monoclinic MoTiC$_2$ (C2/m, No. 12) | ML-DFT-r2SCAN | G: 209 GPa
DyTmAl4Cu2Pd2 (I-4m2) | ML-DFT-r2SCAN | G: 53 GPa